Calculated results with some random noise added

approximate HSE run on w-AlN, beryllium–magnesium defect pair (Be(Al)–Mg(Al)) finished: (-/2-) thermodynamic transition level above the valence band edge = 1.41 eV
approximate HSE run on baddeleyite-type HfO2, calcium–vacancy defect pair (Ca(Hf)–V(O)) (remark: the host may rearrange around Ca_Hf–v_O(+2); a lower state of Ca_Hf–v_O(+2) may be missing) finished: (2+/0) thermodynamic transition level above the valence band edge = 1.03 eV
approximate HSE run on molybdenite (MoS2) (P6_3/mmc, hexagonal), chlorine–rhenium defect pair (Cl(S)–Re(Mo)) finished: (2+/+) thermodynamic transition level above the valence band edge = -0.17 eV
approximate HSE run on zinc-blende AlAs (F-43m), Si on Al's site next to a vacancy of As (remark: Si_Al–v_As can rearrange into a lower defect) finished: (2+/0) thermodynamic transition level above the valence band edge = 1.12 eV
approximate HSE run on bixbyite In2O3, aluminum–silicon defect pair (Al(In)–Si(In)) (remark: the host may rearrange around Al_In–Si_In(+3)) finished: (3+/2+) thermodynamic transition level above the valence band edge = 0.34 eV